| compound | space group | method | electronic dielectric constant |
|---|---|---|---|
| rhombohedral ScGeSe | R-3m | ML-r²SCAN and r²SCAN+rVV10 | 12 |